Values estimated by a neural network for real and hypothetical materials (not first-principles results)

PbHf0.75Ti0.25O3/PbGeO3 on CaSnO3(001) | an ML model of a dielectric-dependent hybrid+SOC (remark: this method failed a lab check) | valence band step from PbGeO₃ to PbHf₀.₇₅Ti₀.₂₅O₃: 0.18 eV
SrHf0.75Ti0.25O3/LaScO3 on Ba0.5Pb0.5Hf0.5Ti0.5O3(001) | an ML model of a dielectric-dependent hybrid+SOC (remark: this method failed a lab check) | valence band step from LaScO₃ to SrHf₀.₇₅Ti₀.₂₅O₃: -0.23 eV
K₀.₅Ag₀.₅NbO₃–LaAl₀.₅Y₀.₅O₃ heterointerface on LaAl₀.₅Y₀.₅O₃(001) | an ML model of a dielectric-dependent hybrid+SOC (remark: this method failed a lab check) | valence band step from LaAl₀.₅Y₀.₅O₃ to K₀.₅Ag₀.₅NbO₃: 0.52 eV
BaSn₀.₂₅Ti₀.₇₅O₃–Na₀.₅Ag₀.₅NbO₃ heterointerface on LaScO₃(001) | an ML model of a dielectric-dependent hybrid+SOC (remark: this method failed a lab check) | valence band step from Na₀.₅Ag₀.₅NbO₃ to BaSn₀.₂₅Ti₀.₇₅O₃: -0.56 eV
β-(In₀.₁₂₅Ga₀.₈₇₅)₂O₃–β-AlGaO₃ heterointerface on β-Al₀.₇₅In₀.₅Ga₀.₇₅O₃(2̄01) | an ML model of a dielectric-dependent hybrid+SOC (remark: this method failed a lab check) | valence band step from β-AlGaO₃ to β-In₀.₂₅Ga₁.₇₅O₃: 0.22 eV
Ba₀.₅Pb₀.₅Sn₀.₇₅Ti₀.₂₅O₃–BaZr₀.₅Sn₀.₅O₃ heterointerface on BiScO₃(001) | an ML model of a dielectric-dependent hybrid+SOC (remark: this method failed a lab check) | valence band step from BaZr₀.₅Sn₀.₅O₃ to Ba₀.₅Pb₀.₅Sn₀.₇₅Ti₀.₂₅O₃: 0.70 eV
BiAl0.75Sc0.25O3/PbTiO3 on LSAT(001) | an ML model of a dielectric-dependent hybrid+SOC (remark: this method failed a lab check) | valence band step from PbTiO₃ to BiAl₀.₇₅Sc₀.₂₅O₃: -0.47 eV
BiYO3/Ba0.5Ca0.5SnO3 on Ca0.5Pb0.5ZrO3(001) | an ML model of a dielectric-dependent hybrid+SOC (remark: this method failed a lab check) | valence band step from Ba₀.₅Ca₀.₅SnO₃ to BiYO₃: 1.72 eV
KTa₀.₇₅Nb₀.₂₅O₃–KTa₀.₂₅Nb₀.₇₅O₃ heterointerface on Ba₀.₅Sr₀.₅ZrO₃(001) | an ML model of a dielectric-dependent hybrid+SOC (remark: this method failed a lab check) | valence band step from KTa₀.₂₅Nb₀.₇₅O₃ to KTa₀.₇₅Nb₀.₂₅O₃: -0.06 eV
LaAl₀.₅Lu₀.₅O₃–NaSbO₃ heterointerface on CaZr₀.₅Sn₀.₅O₃(001) | an ML model of a dielectric-dependent hybrid+SOC (remark: this method failed a lab check) | valence band step from NaSbO₃ to LaAl₀.₅Lu₀.₅O₃: 0.89 eV
NaTa₀.₂₅Sb₀.₇₅O₃–CaHf₀.₅Sn₀.₅O₃ heterointerface on BaSn₀.₅Ge₀.₅O₃(001) | an ML model of a dielectric-dependent hybrid+SOC (remark: this method failed a lab check) | valence band step from CaHf₀.₅Sn₀.₅O₃ to NaTa₀.₂₅Sb₀.₇₅O₃: 0.11 eV
β-In0.25Ga1.75O3/β-In0.5Ga1.5O3 on β-Y2O3(010) | an ML model of a dielectric-dependent hybrid+SOC (remark: this method failed a lab check) | valence band step from β-In₀.₅Ga₁.₅O₃ to β-In₀.₂₅Ga₁.₇₅O₃: -0.04 eV
β-AlIn₀.₂₅Ga₀.₇₅O₃–β-Al₁.₂₅In₀.₂₅Ga₀.₅O₃ heterointerface on β-AlGaO₃(001) | an ML model of a dielectric-dependent hybrid+SOC (remark: this method failed a lab check) | valence band step from β-Al₁.₂₅In₀.₂₅Ga₀.₅O₃ to β-AlIn₀.₂₅Ga₀.₇₅O₃: 0.08 eV
β-Al₀.₇₅In₀.₅Ga₀.₇₅O₃–β-(Al₀.₁₂₅Ga₀.₈₇₅)₂O₃ heterointerface on β-In₀.₂₅Ga₁.₇₅O₃(001) | an ML model of a dielectric-dependent hybrid+SOC (remark: this method failed a lab check) | valence band step from β-Al₀.₂₅Ga₁.₇₅O₃ to β-Al₀.₇₅In₀.₅Ga₀.₇₅O₃: 0.01 eV
BiScO3/La0.5Y0.5Sc0.5Lu0.5O3 on LaAl0.75In0.25O3(001) | an ML model of a dielectric-dependent hybrid+SOC (remark: this method failed a lab check) | valence band step from La₀.₅Y₀.₅Sc₀.₅Lu₀.₅O₃ to BiScO₃: 0.61 eV
SrHf₀.₇₅Ti₀.₂₅O₃–LaAl₀.₅Y₀.₅O₃ heterointerface on PbHfO₃(001) | an ML model of a dielectric-dependent hybrid+SOC (remark: this method failed a lab check) | valence band step from LaAl₀.₅Y₀.₅O₃ to SrHf₀.₇₅Ti₀.₂₅O₃: -0.16 eV
β-Al0.25In0.5Ga1.25O3/β-Al0.75Ga1.25O3 on β-Al0.75Ga1.25O3(010) | an ML model of a dielectric-dependent hybrid+SOC (remark: this method failed a lab check) | valence band step from β-Al₀.₇₅Ga₁.₂₅O₃ to β-Al₀.₂₅In₀.₅Ga₁.₂₅O₃: 0.19 eV
BaTi₀.₅Ge₀.₅O₃–Sr₀.₅Pb₀.₅SnO₃ heterointerface on LaAl₀.₂₅Sc₀.₇₅O₃(001) | an ML model of a dielectric-dependent hybrid+SOC (remark: this method failed a lab check) | valence band step from Sr₀.₅Pb₀.₅SnO₃ to BaTi₀.₅Ge₀.₅O₃: -0.35 eV
β-Al₀.₅In₀.₅GaO₃–β-Al₀.₂₅In₀.₂₅Ga₁.₅O₃ heterointerface on β-Al₀.₇₅In₀.₅Ga₀.₇₅O₃(010) | an ML model of a dielectric-dependent hybrid+SOC (remark: this method failed a lab check) | valence band step from β-Al₀.₂₅In₀.₂₅Ga₁.₅O₃ to β-Al₀.₅In₀.₅GaO₃: 0.15 eV
PbSnO3/CaSn0.25Ti0.75O3 on LSAT(001) | an ML model of a dielectric-dependent hybrid+SOC (remark: this method failed a lab check) | valence band step from CaSn₀.₂₅Ti₀.₇₅O₃ to PbSnO₃: 0.90 eV
β-Al₀.₂₅In₀.₅Ga₁.₂₅O₃–β-(Al₀.₃₇₅Ga₀.₆₂₅)₂O₃ heterointerface on β-In₀.₂₅Ga₁.₇₅O₃(001) | an ML model of a dielectric-dependent hybrid+SOC (remark: this method failed a lab check) | valence band step from β-Al₀.₇₅Ga₁.₂₅O₃ to β-Al₀.₂₅In₀.₅Ga₁.₂₅O₃: 0.15 eV
β-(Al₀.₂₅Ga₀.₇₅)₂O₃–β-(Al₀.₆₂₅Ga₀.₃₇₅)₂O₃ heterointerface on β-Al₁.₅Ga₀.₅O₃(001) | an ML model of a dielectric-dependent hybrid+SOC (remark: this method failed a lab check) | valence band step from β-Al₁.₂₅Ga₀.₇₅O₃ to β-Al₀.₅Ga₁.₅O₃: 0.21 eV
SrZr₀.₂₅Sn₀.₇₅O₃–AgTa₀.₇₅Nb₀.₂₅O₃ heterointerface on PrScO₃(001) | an ML model of a dielectric-dependent hybrid+SOC (remark: this method failed a lab check) | valence band step from AgTa₀.₇₅Nb₀.₂₅O₃ to SrZr₀.₂₅Sn₀.₇₅O₃: -1.22 eV
PbHf₀.₇₅Ti₀.₂₅O₃–KNb₀.₅Sb₀.₅O₃ heterointerface on SrTiO₃(001) | an ML model of a dielectric-dependent hybrid+SOC (remark: this method failed a lab check) | valence band step from KNb₀.₅Sb₀.₅O₃ to PbHf₀.₇₅Ti₀.₂₅O₃: 1.48 eV